ML estimates for known or invented materials (not calculations).

We ran ML-r2SCAN+rVV10 on CoAl(110) on top of TaN(11−20) (ε-TaN type) (remark: this method failed a lab check) and found that its reversible work per unit area to separate the interface into two free surfaces is 2.51 J m-2.